Surrogate-model predictions.

cubic BeS (100)/tetragonal WSi2 (101) by ML-r2SCAN+rVV10 (remark: this method failed a lab check) -> separation work 1.26 J m⁻²
Im-3m Li(110) on R-3m Ca2Pt3O8(0001) by ML-r2SCAN+rVV10 (remark: this method failed a lab check) -> separation work 4.53 J m⁻²